Properties predicted by machine learning for possibly hypothetical materials

ML-r2SCAN+rVV10 gives Rh(001) bonded to N-terminated TaN(10−12) (tungsten carbide structure) (remark: this method failed a lab check) a work of separation (WoS) of 3.14 J m-2.
ML-r2SCAN+rVV10 predicts that Cu(111) bonded to TiSi(210) (FeB structure) (remark: this method failed a lab check) has a work of separation (WoS) of 3.00 J m-2.
ML-r2SCAN+rVV10 gives TiAl(101) on Sr-ended SrSnO3(010) (orthorhombic perovskite structure) (remark: this method failed a lab check) a work of separation (WoS) of 1.28 J m-2.
ML-r2SCAN+rVV10 predicts that Au(111) bonded to LaB₆(111) (calcium hexaboride structure) (remark: this method failed a lab check) has a work of separation (WoS) of 1.58 J m-2.
ML-r2SCAN+rVV10 gives Na(110) bonded to NaTaO₃(010) (orthorhombic perovskite structure) (remark: this method failed a lab check) a work of separation (WoS) of 0.58 J m-2.
ML-r2SCAN+rVV10 predicts that V(110) bonded to W-terminated WC(0001) (tungsten carbide structure) (remark: this method failed a lab check) has a work of separation (WoS) of 5.65 J m-2.
ML-r2SCAN+rVV10 predicts that CuPd(110) bonded to Pt₂Si(112) (ThH2 structure) (remark: this method failed a lab check) has a work of separation (WoS) of 3.32 J m-2.
ML-r2SCAN+rVV10 gives CoAl(110) bonded to C-terminated Ti₃AlC(001) (antiperovskite structure) (remark: this method failed a lab check) a work of separation (WoS) of 3.53 J m-2.
ML-r2SCAN+rVV10 predicts that K(110) bonded to Y₂SiO₅(001) (X2 oxyorthosilicate structure) (remark: this method failed a lab check) has a work of separation (WoS) of 0.57 J m-2.
ML-r2SCAN+rVV10 predicts that Hf(0001) bonded to Sr-terminated SrSnO₃(010) (orthorhombic perovskite structure) (remark: this method failed a lab check) has a work of separation (WoS) of 1.89 J m-2.
ML-r2SCAN+rVV10 predicts that Tl(0001) bonded to TiC(110) (rock salt structure) (remark: this method failed a lab check) has a work of separation (WoS) of 1.89 J m-2.
ML-r2SCAN+rVV10 gives Sr(001) on Y2SiO5(001) (X2 oxyorthosilicate structure) (remark: this method failed a lab check) a work of separation (WoS) of 0.98 J m-2.